These calculated values have been blurred a little, so none is exact

The Ga_Hf–H_i pair in HZO (space group Pc) (compositionally ordered alloy) was studied in approximate HSE06, where its binding energy for neutral defects (energy cost of separating the pair) equals 4.96 eV. Within approximate HSE06, Cl on C's site next to vanadium (V, which isn't a vacancy) on Si's site in 4H-SiC (space group P63mc) is found to have a binding energy for Cl_C••• + vanadium_Si× → (Cl_C–vanadium_Si)••• (energy cost of separating the pair) of 1.07 eV. The B_N–H_i pair in hexagonal boron nitride was studied in approximate HSE06, where its binding energy for B_N× + H_i′ → (B_N–H_i)′ (energy cost of separating the pair) equals 2.85 eV.